According to ML-r2SCAN+rVV10, trigonal SrMg2Sb2(10-11) deposited on hexagonal tantalum disilicide (10-10) (remark: this method failed a lab check) has a work of interfacial separation of 1.5 J/m2.
At the ML-r2SCAN+rVV10 level, orthorhombic InGaN2(010) [wurtzite (10-10)] deposited on monoclinic neodymium niobate (010) (remark: this method failed a lab check) shows a work of interfacial separation of 1.2 J/m2.
At the ML-r2SCAN+rVV10 level, orthorhombic titanium digermanide (111) deposited on tetragonal molybdenum monoboride (001) (remark: this method failed a lab check) shows a work of interfacial separation of 2.7 J/m2.
According to ML-r2SCAN+rVV10, trigonal Ti6O(10-11) deposited on trigonal titanium diselenide (0001) (remark: this method failed a lab check) has a work of interfacial separation of 2.5 J/m2.